Estimated by a model fitted to DFT

[estimated r²SCAN+rVV10] NbPd3(101)/FePd(101) interface: work of separation W_sep = 3.9 J/m²
[estimated r²SCAN+rVV10] SnO2(100)/LaScO3(001) interface: work of separation W_sep = 2.9 J/m²
[estimated r²SCAN+rVV10] Pm-3m HfRu(100) on Fm-3m TaC(100): work of separation W_sep = 5.3 J/m²
[estimated r²SCAN+rVV10] Pd3S(001)/RbI(100) interface (remark: this method failed a lab check: work of separation): work of separation W_sep = 0.7 J/m²